Surrogate-model predictions for real and hypothetical materials.

ML-r2SCAN run on PtTl/a-ZrO2 gate stack (remark: a learned potential made the glass; this method failed a lab check) finished: effective work function (EWF) = 4.20 eV
ML-r2SCAN run on crystalline W3Rh/a-ZrO2 gate stack, with 2 interfacial O atoms per nm² (remark: a learned potential made the glass) finished: ideal work of separation with unrelaxed surfaces = 3.23 J m⁻²
ML-r2SCAN run on Fe–Co–Ba glass (83 at.% Fe, 12 at.% Co and 5 at.% Ba) (remark: a learned potential made the glass; the modulus is about 15% above a fully relaxed glass's) finished: modulus of elasticity = 111 GPa
an ML model of a dielectric-dependent hybrid + spin-orbit coupling run on β-AlIn0.25Ga0.75O3/β-Al1.25In0.5Ga0.25O3 heterojunction on a (001) β-Ga2O3 substrate (remark: this method failed a lab check) finished: VBO (β-AlIn0.25Ga0.75O3 relative to β-Al1.25In0.5Ga0.25O3) = -0.04 eV